## Pb2VO(PO4)2 (I4cm)
ML-r²SCAN+U results
gap slope with pressure: -12 meV/GPa

## Hf3Ru4In (R-3m)
ML-r2SCAN meta-GGA results
sunlight absorbed by an opaque piece: 49.9 %

## Y on diamond(001)
ML-r²SCAN with HSE06 band edges results
remark: this method failed a lab check
hole barrier: 1.15 eV

## amorphous Si25.7B6.1Ba3.9O64.3
ML-r²SCAN+rVV10 results
remark: a learned potential made the glass
mean bond length: 1.819 Å